Task: estimate the ML-DFT (r2SCAN) result for FrBeF3 (space group Pnma).
Answer: theoretical density 5.11 g/cm³

Task: estimate the ML-DFT (r2SCAN) result for Ti2PtIrCu2Sn2 (space group P-4m2).
Answer: optical absorption per unit volume of a small spherical particle in water between 700 and 1350 nm 2.73 μm²/μm³

Task: estimate the ML-DFT (r2SCAN) result for TmRh3Ge (space group Pm-3m).
Answer: interband imaginary permittivity ε″ at 5 eV 9.8

Q: What does ML-r2SCAN, against HSE06's band edges give for Pd at an interstitial site in GaN (space group P6_3mc)?
A: The min(E_T − E_V, E_C − E_T) for the deepest defect level is 1.01 eV.

Q: What does ML-DFT (r2SCAN) give for La4Co6Pd3Au3 (space group P4/nmm)?
A: The interband imaginary permittivity ε″ at 0.75 eV is 38.6.

Q: What does ML-DFT (r2SCAN) give for SrMgGaIr2 (space group Imm2)?
A: The real relative permittivity (n² − k²) at 633 nm is 0.0.

Task: estimate the ML-DFT (r2SCAN) result for Zr2TiFe3P6 (space group Cmmm).
Answer: asymptotic Curie temperature 186 K

Task: estimate the ML-DFT (r2SCAN) result for Mn5Cu3SnRh3 (space group P1).
Answer: theoretical density 8.81 g/cm³

Task: estimate the ML-r2SCAN+rVV10 result for BaSr2AlSb3 (space group Cmce).
Answer: cell volume per atom 35.2 Å^3/atom

Q: What does ML-DFT (r2SCAN) give for Na4Al3Ge3O12I (space group P-43n)?
A: The largest energy harvesting figure of merit e_31,f²/ε is 1.45 GPa.

Task: estimate the ML-DFT (r2SCAN) result for MgFeGa3 (space group Immm).
Answer: magnitude of the spin polarisation P at the Fermi energy 0.3 %

Q: What does ML-r2SCAN+rVV10 give for the zinc blende-structured SiC(110)–W(110) interface?
A: The interface spacing is 1.92 angstrom.

Task: estimate the ML-DFT (r2SCAN) result for Ca2ZnSe2Te (space group Imm2).
Answer: hole effective mass including the polaron correction 1.02 m₀

Task: estimate the ML-DFT (r2SCAN) result for InTlF3 (space group Fm-3m).
Answer: band gap E_g neglecting spin-orbit coupling (r2SCAN) 2.83 eV

Task: estimate the ML-r2SCAN+SOC result for AcLaTa2O8 (space group Pbcn).
Answer: conduction-band spin splitting 0.0 meV

Task: estimate the ML-DFT (r2SCAN) result for Y2Mg4RhIr (space group Amm2).
Answer: solar-weighted absorptance of an optically thick sample 39.3 %

Q: What does ML-DFT (r2SCAN) give for hexagonal Laves phase LaOs2?
A: The mean acoustic wave velocity is 1.55 km s⁻¹.

Q: What does ML-r2SCAN+U give for Na2NiW2O8 (space group P-1) (temp. 300 K)?
A: The 90% thermal conductivity accumulation frequency is 261 cm^-1.

Task: estimate the ML-DFT (r2SCAN) result for Ca8Pt2Cu (space group Cm).
Answer: rms Fermi velocity ⟨v_F²⟩^(1/2) 3.42 ×10⁵ m/s

Q: What does ML-DFT (r2SCAN) give for La2Pt4SnSb3 (space group P-4m2)?
A: The spectral reflectance R(λ) at 650 nm is 49.3 %.

Task: estimate the ML-r2SCAN+SOC result for Rb3Sc2YS6 (space group C2/m).
Answer: coefficient α of the SOC-induced valence-band spin splitting 0.0000 eV Å

Q: What does ML-r2SCAN+U+rVV10 and HSE06 give for RbCdCl3 (space group P6_3/mmc)?
A: The strongest infrared line wavenumber is 191 cm^-1.

Task: estimate the ML-DFT (r2SCAN) result for La5Pt3 (space group I-43m).
Answer: VLT (10 nm film) 34.2 %

Q: What does ML-DFT (r2SCAN) give for La8Zn8FeGe7 (space group I4/mmm)?
A: The lateral contraction ratio ν is 0.242.

Task: estimate the ML-DFT (r2SCAN) result for Sc4Zn2PuN (space group P-3m1).
Answer: ρ_0λ product 41.0 ×10⁻¹⁶ Ω m²

Q: What does ML-HSEsol give for BeGa12H12 (space group C2/m)?
A: The cell volume per atom is 13.9 Å^3/atom.

Q: What does ML-DFT (r2SCAN) give for La3As2O7Cl (space group P4_2/mnm)?
A: The cell volume per atom is 17.0 Å^3/atom.

Task: estimate the ML-DFT (r2SCAN) result for Sr6ZnCu2 (space group Immm).
Answer: crystal binding energy relative to isolated atoms 2.23 eV per atom

Q: What does ML-r2SCAN+U give for Mn6AlVO16 (space group Fmmm)?
A: The F_vib including zero-point energy at 50 K is 81.8 meV/atom.

Q: What does ML-DFT (r2SCAN) give for AgV4S8 (space group F-43m)?
A: The magnitude of the spin polarisation P at the Fermi energy is 82.7 %.

Task: estimate the ML-r2SCAN+rVV10 result for the C49-structured TiSi2(001)–Cd(0001) interface (remark: this method failed a lab check).
Answer: Young–Dupré contact angle 0 °

Q: What does ML-r2SCAN+rVV10 give for RbCeCdSiSe5 (space group P3m1) (temp. 300 K)?
A: The 50% thermal conductivity accumulation frequency is 28.6 cm^-1.